Estimates from a network trained on simulations for real and hypothetical materials (not first-principles results):

formula & functional & interfacial separation [Å] \\
\hline
Cr(110) on NiSi(210) (MnP structure) & ML-r2SCAN+rVV10 & 1.83 \\
W(110) on top of ZrSi$_{2}$(001) & ML-r2SCAN+rVV10 & 1.93 \\
Cu(111) on top of TiAl-terminated Ti$_{3}$AlC(001) & ML-r2SCAN+rVV10 & 2.14 \\
TiN(001) on top of Sn-terminated CaSnO$_{3}$(010) & ML-r2SCAN+rVV10 & 1.97 \\
Zn(0001) on top of LiTaO$_{3}$(10$\bar{1}$0) & ML-r2SCAN+rVV10 & 2.29 \\
Mo(110) on top of HfGeO$_{4}$(001) & ML-r2SCAN+rVV10 & 1.47 \\
CuZn(110) on K-ended KMgF3(001) (cubic perovskite structure) & ML-r2SCAN+rVV10 & 3.13 \\
Cu(111) on top of InTaO$_{4}$(010) & ML-r2SCAN+rVV10 & 1.94 \\
Sn(100) on top of B-terminated VB$_{2}$(0001) & ML-r2SCAN+rVV10 & 2.39 \\
TiN(001) on top of B-terminated AlB$_{2}$(0001) & ML-r2SCAN+rVV10 & 2.26 \\
Ta(110) on top of Pt$_{2}$Si(100) & ML-r2SCAN+rVV10 & 2.14 \\
AgMg(110) on top of Pb-terminated PbTiO$_{3}$(100) & ML-r2SCAN+rVV10 & 2.53 \\
Ni(111) on top of Nb$_{2}$C(0001) & ML-r2SCAN+rVV10 & 2.18 \\
Ag(111) on top of TaC(110) & ML-r2SCAN+rVV10 & 2.27 \\
Pd(111) on top of Li$_{2}$O(110) & ML-r2SCAN+rVV10 & 2.22 \\
Rh(111) on TaN(11−20) (ε-TaN structure) & ML-r2SCAN+rVV10 & 1.92 \\